# ML estimates for real and hypothetical materials

Calculations on BaCuRuO6 (P312, no. 149) with ML-r2SCAN+U yield a hole mass of 5.8 m_e.
Calculations on Rb2Y2SeS3 (P3m1, no. 156) with ML-r2SCAN+rVV10 yield a hole mass of 0.96 m_e.
With ML-r2SCAN+U+rVV10, we obtain for Cs2HInCl6 (Fm-3m) a hole mass of 2.22 m_e.
Calculations on Au2SiSe3 (Cc, no. 9) with ML-r2SCAN+rVV10 yield a hole mass of 0.83 m_e.
Calculations on UH4C8O6 (P-1, no. 2) with ML-r2SCAN+rVV10 yield a hole mass of 5.0 m_e.
With ML-r2SCAN+rVV10, we obtain for KLiGa2Se4 (I-4, no. 82) a hole mass of 0.79 m_e.
Calculations on NASICON-type NaTi2(AsO4)3 with ML-r²SCAN yield a hole mass of 2.19 m_e.
Calculations on C20H18O (P-1, no. 2) with ML-r2SCAN+rVV10 yield a hole mass of 8.8 m_e.